Q: What does ML-r2SCAN+U give for Ca2MnCr2VO8 (P42/m)?
A: The predicted band gap is 0.65 eV.

Q: What does ML-r²SCAN give for Sc4NbSn4Ir (Cmmm)?
A: The predicted band gap is 0.00 eV.

Q: What does ML-r²SCAN give for ZnCr2ZrSe6 (Pmma)?
A: The predicted band gap is 0.43 eV.

Q: What does ML-r²SCAN give for ZnBiPd2Pt2 (Cmmm)?
A: The predicted band gap is 0.00 eV.

Task: estimate the ML-r2SCAN+rVV10 result for NH4H2PO2 (Cmme).
Answer: predicted band gap 5.63 eV

Task: estimate the ML-r²SCAN result for SrNi2Ge (Pca21).
Answer: predicted band gap 0.00 eV

Q: What does ML-r2SCAN+rVV10 give for InGeSe (Pmm2)?
A: The predicted band gap is 0.44 eV.

Task: estimate the ML-r²SCAN result for Sr4AgIn (C2/c).
Answer: predicted band gap 0.00 eV

Task: estimate the ML-r2SCAN+rVV10 result for Au2BiSeS2 (Cmc21).
Answer: predicted band gap 0.00 eV

Q: What does ML-r2SCAN+rVV10 give for AgAuP (Fmm2)?
A: The predicted band gap is 0.00 eV.

Task: estimate the ML-GGA-PBEsol result for Ti15NbNi8 (P4/mmm).
Answer: predicted band gap 0.00 eV

Task: estimate the ML-r2SCAN+rVV10 result for Ag2ZrCl6 (R-3).
Answer: predicted band gap 2.68 eV

Task: estimate the ML-r²SCAN result for V5Os2O12 (C2/m).
Answer: predicted band gap 0.00 eV

Q: What does ML-r2SCAN+rVV10 give for C14H12N2O6Zn (C2/c)?
A: The predicted band gap is 3.03 eV.

Task: estimate the ML-r²SCAN result for In2Si (P21/m).
Answer: predicted band gap 0.00 eV

Task: estimate the ML-r²SCAN result for MoIrPt (P42/mcm).
Answer: predicted band gap 0.00 eV